ML-r2SCAN+rVV10 with HSE06 band edges predicts that an orthorhombic Cu$_{3}$Sn (100) contact on orthorhombic Ag$_{2}$SiO$_{3}$ (010) (remark: this method failed a lab check) has a Schottky barrier Φ$_{n}$ of 0.5 eV.

ML-r2SCAN+rVV10 with HSE06 band edges gives an orthorhombic Ir$_{2}$Si (010) contact on orthorhombic AlTaO$_{4}$ (010) (remark: this method failed a lab check) a Schottky barrier Φ$_{n}$ of 1.3 eV.

ML-r2SCAN+rVV10 with HSE06 band edges predicts that a hexagonal NiAs (10$\bar{1}$0) contact on rhombohedral Sb$_{2}$Te$_{2}$Se (0001) (remark: this method failed a lab check) has a Schottky barrier Φ$_{n}$ of 0.0 eV.

ML-r2SCAN+rVV10 with HSE06 band edges predicts that a rhombohedral B$_{13}$C$_{2}$ (01$\bar{1}$2) contact on tetragonal ZnSnAs$_{2}$ (100), coincidence cell 3 (remark: this method failed a lab check) has a Schottky barrier Φ$_{n}$ of 0.4 eV.

ML-r2SCAN+rVV10 with HSE06 band edges gives a rhombohedral PtTe (0001) contact on orthorhombic SrHfO$_{3}$ (001) (remark: this method failed a lab check) a Schottky barrier Φ$_{n}$ of 3.4 eV.

ML-r2SCAN+rVV10 with HSE06 band edges predicts that a pyrite-type PdAs$_{2}$ (100) contact on cubic KCl (100) (remark: this method failed a lab check) has a Schottky barrier Φ$_{n}$ of 4.0 eV.

ML-r2SCAN+rVV10 with HSE06 band edges gives a hexagonal Cr$_{2}$AlC (0001) contact on cubic GaSb (100) (remark: this method failed a lab check) a Schottky barrier Φ$_{n}$ of 0.6 eV.

ML-r2SCAN+rVV10 with HSE06 band edges gives a fluorite-type PtIn$_{2}$ (110) contact on rhombohedral Ba$_{2}$PCl (10$\bar{1}$4) (remark: this method failed a lab check) a Schottky barrier Φ$_{n}$ of 0.6 eV.

ML-r2SCAN+rVV10 with HSE06 band edges predicts that an orthorhombic YSi (001) contact on trigonal SrMg$_{2}$Bi$_{2}$ (0001) (remark: this method failed a lab check) has a Schottky barrier Φ$_{n}$ of 0.5 eV.

ML-r2SCAN+rVV10 with HSE06 band edges predicts that P4/mmm TiAl(101) on P63/mmc BaNiO3(11-20) (remark: this method failed a lab check) has a Schottky barrier Φ$_{n}$ of 0.4 eV.

ML-r2SCAN+rVV10 with HSE06 band edges gives a β′-NbRu (101) contact on hexagonal MoTe$_{2}$ (0001) (remark: this method failed a lab check) a Schottky barrier Φ$_{n}$ of 0.4 eV.

ML-r2SCAN+rVV10 with HSE06 band edges gives an orthorhombic ScSi (010) contact on hexagonal LaSeF (10$\bar{1}$0) (remark: this method failed a lab check) a Schottky barrier Φ$_{n}$ of 0.0 eV.

ML-r2SCAN+rVV10 with HSE06 band edges gives a hcp Er (10$\bar{1}$0) contact on perovskite GdGaO$_{3}$ (100) (remark: this method failed a lab check; 4f levels left out) a Schottky barrier Φ$_{n}$ of 1.4 eV.

ML-r2SCAN+rVV10 with HSE06 band edges gives a monoclinic Ni$_{3}$Sn$_{4}$ (001) contact on tetragonal Ba$_{2}$HfS$_{4}$ (001) (remark: this method failed a lab check) a Schottky barrier Φ$_{n}$ of -0.4 eV.

ML-r2SCAN+rVV10 with HSE06 band edges predicts that a rutile RuO$_{2}$ (100) contact on cubic SrO (100), coincidence cell 2 (remark: this method failed a lab check) has a Schottky barrier Φ$_{n}$ of 4.1 eV.

ML-r2SCAN+rVV10 with HSE06 band edges gives a cubic DyH$_{2}$ (111) contact on triclinic Fe$_{3}$Al$_{2}$Si$_{3}$ (001) (remark: this method failed a lab check; 4f levels left out) a Schottky barrier Φ$_{n}$ of 0.8 eV.

ML-r2SCAN+rVV10 with HSE06 band edges predicts that a cubic HfRu (110) contact on tetragonal AgTaF$_{6}$ (102) (remark: this method failed a lab check) has a Schottky barrier Φ$_{n}$ of 2.0 eV.

ML-r2SCAN+rVV10 with HSE06 band edges predicts that an orthorhombic TiGe$_{2}$ (010) contact on orthorhombic RuGa$_{2}$ (111), coincidence cell 2 (remark: this method failed a lab check) has a Schottky barrier Φ$_{n}$ of 0.8 eV.

ML-r2SCAN+rVV10 with HSE06 band edges gives a hexagonal WC (11$\bar{2}$0) contact on orthorhombic ZrGeTe$_{4}$ (010) (remark: this method failed a lab check) a Schottky barrier Φ$_{n}$ of 0.4 eV.

ML-r2SCAN+rVV10 with HSE06 band edges gives P-6m2 NbN(10-10) on P-421m BaSe3(001) (remark: this method failed a lab check) a Schottky barrier Φ$_{n}$ of 0.8 eV.

ML-r2SCAN+rVV10 with HSE06 band edges gives Cmmm Nb5B6(010) on Pa-3 MgO2(110) (remark: this method failed a lab check) a Schottky barrier Φ$_{n}$ of 2.7 eV.

ML-r2SCAN+rVV10 with HSE06 band edges gives a tetragonal SrGa$_{4}$ (112) contact on rhombohedral BaTiO$_{3}$ (11$\bar{2}$0) (remark: this method failed a lab check) a Schottky barrier Φ$_{n}$ of 0.2 eV.

ML-r2SCAN+rVV10 with HSE06 band edges gives P63/mmc Ti2InN(0001) on Fm-3m LaP(100) (remark: this method failed a lab check) a Schottky barrier Φ$_{n}$ of -0.5 eV.

ML-r2SCAN+rVV10 with HSE06 band edges predicts that a fcc Au (111) contact on tetragonal Ga$_{2}$AsP (100) [zincblende (110)] (remark: this method failed a lab check) has a Schottky barrier Φ$_{n}$ of 1.1 eV.

ML-r2SCAN+rVV10 with HSE06 band edges predicts that a cubic HfRu (100) contact on monoclinic In$_{6}$S$_{7}$ (001) (remark: this method failed a lab check) has a Schottky barrier Φ$_{n}$ of 0.0 eV.

ML-r2SCAN+rVV10 with HSE06 band edges gives cubic Cs2PtCl6(110) contacted by delafossite PtCoO2(01-12) (remark: this method failed a lab check) a Schottky barrier Φ$_{n}$ of 0.6 eV.

ML-r2SCAN+rVV10 with HSE06 band edges predicts that a tetragonal CuAu (001) contact on antiperovskite Sr$_{3}$BiN (110) (remark: this method failed a lab check) has a Schottky barrier Φ$_{n}$ of 0.7 eV.

ML-r2SCAN+rVV10 with HSE06 band edges predicts that a β-W (100) contact on monoclinic PbTi$_{3}$O$_{7}$ (001) (remark: this method failed a lab check) has a Schottky barrier Φ$_{n}$ of 0.6 eV.

ML-r2SCAN+rVV10 with HSE06 band edges predicts that a hexagonal NbSi$_{2}$ (10$\bar{1}$0) contact on orthorhombic InGaN$_{2}$ (100) [wurtzite (11-20)] (remark: this method failed a lab check) has a Schottky barrier Φ$_{n}$ of -0.2 eV.

ML-r2SCAN+rVV10 with HSE06 band edges predicts that a hexagonal La (0001) contact on trirutile ZnSb$_{2}$O$_{6}$ (100) (remark: this method failed a lab check) has a Schottky barrier Φ$_{n}$ of -0.7 eV.

ML-r2SCAN+rVV10 with HSE06 band edges gives Pm-3m ScPt3(100) on P-4m2 InGaSb2(001) [zincblende (100)] (remark: this method failed a lab check) a Schottky barrier Φ$_{n}$ of 0.1 eV.

ML-r2SCAN+rVV10 with HSE06 band edges gives a tetragonal Sn (100) contact on rhombohedral BaTiO$_{3}$ (11$\bar{2}$0) (remark: this method failed a lab check) a Schottky barrier Φ$_{n}$ of 0.2 eV.